Surrogate-model predictions

When a single O vacancy directly beside one Mn atom in place of a host Hf atom in monoclinic HfO2 is calculated with ML-predicted HSE06 (remark: shallow levels aren't counted), the transition level above valence band (-2/-3) is 5.05 eV.

We ran ML-HSE06 on O in place of one Si atom next to interstitial Li in silicon and found that its binding energy of the neutral pair is 1.4 eV.

We ran ML-predicted HSE06 on Ge replacing a Ga atom next to Mn in place of one Ga atom in wurtzite GaN [P63mc] (remark: shallow levels aren't counted) and found that its thermodynamic charge transition level (+1/0) from the valence band is 1.17 eV.

We ran ML-estimated HSE06 on Pt on Si's site next to interstitial K in 4H-SiC [P63mc] and found that its binding energy of the pair in charge state 0 is 0.92 eV.

We ran estimated HSE06 on Mn on Al's site next to interstitial N in w-AlN (remark: shallow levels aren't counted) and found that its (0/-1) level measured from the valence band maximum is 2.77 eV.

We ran ML-HSE06 on a complex of Cl replacing an O atom and a Ga atom occupying an O site in wurtzite ZnO (remark: shallow levels aren't counted) and found that its energy of the +2/0 transition above the valence band top is 1.41 eV.

We ran ML-estimated HSE06 on substitutional tellurium on the oxygen sublattice beside calcium replacing an aluminum atom in theta-Al2O3 (remark: shallow levels aren't counted) and found that its transition level below conduction band (+4/+3) is 5.89 eV.